Estimates, from a fitted model

ML-estimated static relative permittivity
Ba0.5Ca2.5V2O8 is 11.1
ZnNi2Ge2O7 is 9.7
TbTiPO6 is 15.8
SrSn(GaO3)2 is 11.8
Fe7As6Se24 is 14.4
Ge3O8Sn is 14.0
Lu2CaIrO6 is 16.8
Nd6Mg2Ni4O15 is 23.1
Ca2MgMn(CO3)4 is 7.8
C0.091Ir0.819S2 is 14.4
MgNb2S5.64Se0.36 is 21.3
trigonal Sr5TaNb3O15 (P-3m1, no. 164) is 40.7
CaMgSi1.95Ge0.05O6 is 7.8
Sr3NdSb3O12 is 15.0
Ca2FeTeO6 is 18.3
Ba2Cu2P2H12O15 is 7.3
LiLaGe2O6 is 11.4
GdNbGeO6 is 20.1
Ca3MgGe2SO11 is 10.9
Ba5Ta2.15Nb1.85O15 is 30.9
Ca2CoGe2O7 is 12.4
Cd2Si is 22.8
Al0.63Fe0.37O2H is 10.7
Ni4As2O9 is 8.0
Y12PbO20 is 13.6
FeNiS2 is 16.5
BaPH5C4N2O4 is 4.96
BaNa2Nb4O12 is 66
NaSbS3 is 13.6
tetragonal ZnC2BaO6 (P4mm, no. 99) is 8.6
RbTaZnO4 is 9.5
SrEuF5 is 8.8